Machine-learning estimates, not calculations

3C-Ag(110)/γ-Mg2GeO4(110) stack by ML-predicted r2SCAN+rVV10 (remark: this method failed a lab check: work of separation) → ideal work of separation 1.39 J/m²
B35 CoSn(20-21)/rhombohedral B6As(01-12) stack by ML-predicted r2SCAN+rVV10 (remark: this method failed a lab check: work of separation) → ideal work of separation 2.79 J/m²